Source of all values: a machine-learned model estimating the named method's output, not calculations or measurements. Some random noise has been added.

In the case of the Ni(111)/spinel-type MgGa2O4(001) stack with 13.0 O atoms per square nanometre between the layers (remark: not checked against measurements), the work of separation from estimated r2SCAN is about 0.37 J/m².
Note that the estimated r2SCAN bulk-to-interface segregation energy for a single Ge atom replacing Si where amorphous ScTaO4 meets Si(001) (remark: an idealized interface; a learned potential made the glass) is 0.07 eV.
The entry for an extra O atom between lattice sites with substitutional Se on the O site as its nearest neighbour in SiO2 (remark: all defects neutral) records the estimated HSE06 binding energy as about 1.3 eV.
Applied to the F_i defect paired with S substituting for P at nearest-neighbour distance in InP (F-43m), estimated HSE06 gives the pair binding energy (energy of the isolated neutral defects minus that of the neutral pair) as 1.4 eV.
The estimated r2SCAN value of the relaxed separation work (lower of the values for leaving the impurity on the film or on the substrate) for Ir(111) on rock salt-type VN(001) with 0.50 ML of O trapped beneath the film (remark: not checked against measurements) is about 0.3 J/m2.
The estimated r2SCAN+rVV10 number for the work of separation (relaxed, with the impurity staying on whichever surface gives the lower energy) of In(101) deposited over a sheet density of 2.8e14 N atoms per cm² on caesium chloride-type RuSi(110) (remark: this method has passed no lab check, and failed one on pairs that react) is 1.42 J/m².
Estimated r2SCAN | Sn(100) on HfSi(210) (FeB structure) with a sheet density of 6.6e14 Mn atoms per cm² between them (remark: not checked against measurements) | impurity-modified work of separation | about 2.4 J/m²
[estimated r2SCAN] The relaxed separation energy per unit area for an interface holding Al at 12.5 atoms per nm² between Ga(010) and rutile-type MgF2(100) (remark: not checked against measurements) is 0.26 J/m².
